Surrogate-model predictions

Within surrogate r2SCAN+rVV10, TiO2(112) [I4_1/amd] grown on tetragonal BaMoO4(001) is found to have a work of separation of 1.05 J/m².